Q: What does ML-r2SCAN give for the AuCuZrP2 (01-12) surface in P3m1?
A: The work function Φ is 4.60 eV.

Task: estimate the ML-r2SCAN result for Yb3Ge5 on a 4H-SiC (000-1) substrate.
Answer: interfacial energy 2.03 J m-2

Q: What does ML-r²SCAN+rVV10 give for BiCd in P4_2/mnm?
A: The formation energy per atom is 0.05 eV per atom.

Task: estimate the ML-r²SCAN+rVV10 with HSE06 band edges result for CuPd (110)/B-type pentoxide-structured Nb2O5 (110).
Answer: n-type SBH 1.41 eV

Task: estimate the ML-r2SCAN result for MnLi2Te2 in R3m.
Answer: hole effective mass 1.08 m_e

Q: What does ML-r2SCAN give for C4H9CdCl3N2O in C222_1?
A: The optical permittivity ε_opt is 2.70.

Q: What does ML-HSE06 + SOC give for the In0.125Ga0.875As/In0.5Ga0.5As heterojunction, (001) orientation, at the in-plane lattice constant of InP (remark: this method failed a lab check)?
A: The conduction band offset (In0.5Ga0.5As relative to In0.125Ga0.875As) is -0.10 eV.

Q: What does ML-HSE06 give for Ni3Li2O5 in C2/m?
A: The predicted energy band gap is 1.58 eV.

Task: estimate the ML-r²SCAN+rVV10 result for the (110) surface of C8H10BaN2S7 in C2/c (from the bulk band edges).
Answer: valence band maximum below the vacuum level 5.44 eV

Task: estimate the ML-HSE06 result for RhScK2Se4 in Fm-3m.
Answer: predicted energy band gap 1.46 eV

Q: What does ML-r²SCAN with HSE06 band edges give for a Pt-on-Ca antisite defect (PtCa) in TiPtCa2O6 in P2_1/c (remark: further charges may be stable)?
A: The charge-state transition level (+/0) referenced to the VBM is 1.45 eV.

Q: What does ML-r²SCAN+rVV10 with HSE06 band edges give for Ti2O3 (0001)/ZnSiN2 (010) (remark: this method failed a lab check)?
A: The n-type SBH is 1.81 eV.